ML estimates for materials that may not exist (not first-principles results).

V₃Rh₃Pt₂(114) (space group #47) by ML-RPBE -> carbon adsorption energy calculated with the RPBE functional 1.51 eV
Fe₉Sn (space group #2) by ML-DFT-r2SCAN -> predicted band gap 0.00 eV
amorphous Sr22B27Ni35H16 at 1.835 g/cm³ by ML-r2SCAN+rVV10 (remark: a learned potential made the glass) -> formation energy per atom -0.19 eV atom⁻¹
NNiBe₂(110) (space group #225) by an ML model of the study of adsorption in HSE06 (starting from r2SCAN+rVV10's structures) -> O adsorption energy (HSE06) -0.93 eV
non-crystalline SiO₂-ZrO₂-Al₂O₃ (molar ratio 48:40.2:11.7) by ML-r2SCAN+rVV10 (remark: a learned potential made the glass) -> formation energy per atom -3.24 eV atom⁻¹
Fe3Al2Ga4 (space group Cmmm) by ML-r2SCAN, quasi-harmonic to first order -> direction-averaged linear expansion coefficient αL(300 K) computed with the r2SCAN functional 13.9 ×10⁻⁶ K⁻¹
SnGe₂S₆ (space group #146) by ML-r2SCAN+rVV10 -> average electron effective mass 0.51 mₑ
non-crystalline Zr₀.₄₉Si₀.₂₈B₀.₂₃O₁.₅₄N₀.₂₃ by ML-r2SCAN+rVV10 (remark: a learned potential made the glass) -> material density 3.97 g/cc